Surrogate-model predictions

C15 HfMo2(111)/hexagonal Cd(10-10) was studied in estimated r2SCAN+rVV10, where its W_sep equals 3.3 J m-2.
Within estimated r2SCAN+rVV10, R-3m RbHoO2(10-11) on F-43m CdTe(110) is found to have a W_sep of 0.6 J m-2.